This document contains no calculations or measurements, only machine-learned estimates of what each named method would give. Some random noise has been added.

Modelling Ga occupying one Si site as a nearest neighbour of the S-on-Ge substitution in SiGe, ordered as zinc blende (the real alloy is random) with ML-predicted HSE06, one finds that the neutral-pair binding energy is 2.1 eV.
Based on ML-predicted HSE06, the binding energy (neutral pair relative to its separate neutral parts, positive if bound) for the Ti interstitial paired with substitutional Mn on the Ti site at nearest-neighbour distance in TiO2 (I41/amd) is estimated at about 3.7 eV.
In this work, the segregation energy (best interface site versus semiconductor bulk, negative values favour pile-up) for Cr at an interstitial site at an interface site in the Ag (fcc)/SiGe(001) stack (remark: an idealized interface) at the ML-predicted r2SCAN level is -0.51 eV.
The table lists the ML-predicted r2SCAN interface segregation energy (lowest-energy interface site minus semiconductor bulk site) for Al substituting for Ge at the interface that Ge(111) forms with Y (remark: an idealized interface) as -0.55 eV.
Property: total binding energy (energy released on assembling the neutral cluster from isolated neutral defects); system: the vacancy-centred CBiV cluster in germanium; ML-predicted HSE06 value: about 2.34 eV.
We report the ML-predicted HSE06 neutral binding energy (referenced to the two isolated neutral defects, positive if pairing is favoured) for substitutional Sr on the Si site directly beside a single Bi atom replacing O in ZrSiO4 as 5.6 eV.
Going by ML-predicted HSE06, the pair dissociation energy (energy needed to split the neutral pair into isolated neutral defects) for the 1NN complex of a single Ti interstitial with substitutional Ba on the Si site in SiC (F-43m) should be 3.2 eV.
